However they are worded, all statements below give machine-learned estimates of the named method's results, not calculations or measurements. Some random noise has been added.

In ML-predicted hybrid DFT (HSE06), the association energy (energy released on pairing, with all species neutral) associated with an added Nb atom on top of the layer with the O_Se substitutional defect as its nearest neighbour in monolayer WSe₂ is about 0.36 eV.
The ML-predicted hybrid DFT (HSE06) functional places the pairing energy for neutral defects (positive = bound) for the Cr interstitial complexed with the C interstitial in zinc-blende ZnS at 4.80 eV.
The ML-predicted hybrid DFT (HSE06) prediction for the pairing energy (isolated defects minus complex) for neutral defects of the (N_O–Co_i) defect complex in α-tin monoxide is 1.2 eV.
Here the E_bind (neutral defects, > 0 is attractive) for a cobalt–hydrogen defect pair (Co(Hf)–H(O)) in monoclinic hafnia (P21/c, No. 14) is given by ML-predicted hybrid DFT (HSE06) as 1.2 eV.
Density functional theory with ML-predicted hybrid DFT (HSE06) puts the binding energy of the complex (positive if bound) for neutral pair from neutral constituents for Br on As's site next to interstitial Ti in zinc-blende AlAs (F-43m) at about 0.0 eV.
